Approximate values: calculated results with some random noise added.

For the partitioning energy (bulk Si₀.₇₅Ge₀.₂₅ minus bulk Si) for an interfacial Sn_Ge or Sn_Si defect in the Si₀.₇₅Ge₀.₂₅/Si(001) heterostructure (1.69×10¹⁴ per cm²) (remark: the alloy is an ordered stand-in), the approximate DFT-r2SCAN value is about -0.09 eV.
Evaluating the partitioning energy (bulk Si₀.₅Ge₀.₅ minus bulk Si) for the Si₀.₅Ge₀.₅/Si(001) heterojunction with Na incorporated interstitially at the interface (1.69×10¹⁴ per cm²) (remark: the alloy is an ordered stand-in) with approximate DFT-r2SCAN gives -0.26 eV.
The entry for Si replacing Al or Ga at the interface of AlAs grown on GaAs(001) (1.56×10¹⁴ per cm²) records the approximate DFT-HSE06 dopant energy in bulk AlAs relative to bulk GaAs as about 0.10 eV.
For Be in place of Al or Ga at the interface of AlN on GaN(0001) (2.85×10¹⁴ per cm²), approximate DFT-r2SCAN gives the dopant energy in bulk AlN relative to bulk GaN as 0.49 eV.
With exchange and correlation described by approximate DFT-HSE06, the dopant energy in bulk In₀.₅Al₀.₅As relative to bulk InP for Ga replacing Al or In at the interface of In₀.₅Al₀.₅As grown on InP(001) (1.43×10¹⁴ per cm²) is -0.04 eV.
Within approximate DFT-HSE06, the dopant energy in bulk In₀.₂₅Ga₀.₇₅N relative to bulk GaN for Sc replacing Ga or In at the interface of In₀.₂₅Ga₀.₇₅N grown on GaN(0001) (2.85×10¹⁴ per cm²) (remark: a nearly equal site gives another shift) comes to about -0.07 eV.
In approximate DFT-HSE06, the solute energy difference (germanium interior minus silicon interior) associated with Pb_Ge or Pb_Si at the Ge/Si(110) interface (1.59×10¹⁴ per cm²) is about -0.02 eV.
With the approximate DFT-r2SCAN functional, the dopant energy in bulk AlN relative to bulk GaN for Be in place of Al or Ga at the interface of AlN on GaN(0001) (2.85×10¹⁴ per cm²) works out to 0.37 eV.
The table lists the approximate DFT-r2SCAN partitioning energy (bulk GaAs minus bulk Ge) for the GaAs/Ge(001) heterojunction with Li incorporated interstitially at the interface (1.55×10¹⁴ per cm²) as 0.24 eV.
For an interfacial In_Ge or In_Si defect in the Si₀.₅Ge₀.₅/Si(001) heterostructure (1.69×10¹⁴ per cm²) (remark: the alloy is an ordered stand-in), we find the approximate DFT-HSE06 partitioning energy (bulk Si₀.₅Ge₀.₅ minus bulk Si) to be -0.36 eV.
Note that the approximate DFT-HSE06 partitioning energy (bulk Si₀.₅Ge₀.₅ minus bulk Si) for an interfacial Ga_Ge or Ga_Si defect in the Si₀.₅Ge₀.₅/Si(111) heterostructure (1.95×10¹⁴ per cm²) (remark: the alloy is an ordered stand-in) is -0.33 eV.
The approximate DFT-HSE06 data give the partitioning energy (bulk Ge minus bulk Si₀.₂₅Ge₀.₇₅) for In in place of Ge or Si at the interface of Ge on Si0.25Ge0.75(001) (1.59×10¹⁴ per cm²) (remark: the alloy is an ordered stand-in) as about -0.34 eV.
Question: For interstitial Na at the Ge/Si(110) interface (1.59×10¹⁴ per cm²), what is the solute energy difference (germanium interior minus silicon interior) in approximate DFT-r2SCAN? Answer: about -0.4 eV.
The approximate DFT-HSE06 number for the dopant energy in bulk In₀.₅Ga₀.₅As relative to bulk InP of Ge replacing Ga or In at the interface of In₀.₅Ga₀.₅As grown on InP(001) (1.43×10¹⁴ per cm²) is 0.0 eV.
As for an interfacial As_Ge or As_Si defect in the Si₀.₇₅Ge₀.₂₅/Si(110) heterostructure (1.19×10¹⁴ per cm²) (remark: the alloy is an ordered stand-in), the partitioning energy (bulk Si₀.₇₅Ge₀.₂₅ minus bulk Si) with approximate DFT-r2SCAN comes out at about -0.09 eV.
Modelling an interfacial Pb_Ge or Pb_Si defect in the Si₀.₇₅Ge₀.₂₅/Si(001) heterostructure (1.69×10¹⁴ per cm²) (remark: the alloy is an ordered stand-in) with approximate DFT-r2SCAN, one finds that the partitioning energy (bulk Si₀.₇₅Ge₀.₂₅ minus bulk Si) is -0.02 eV.
If you need the dopant energy in bulk Al₀.₂₅Ga₀.₇₅As relative to bulk GaAs for nitrogen substituted for arsenic at the interface of Al₀.₂₅Ga₀.₇₅As grown on GaAs(001) (1.56×10¹⁴ per cm²), approximate DFT-HSE06 gives about -0.26 eV.
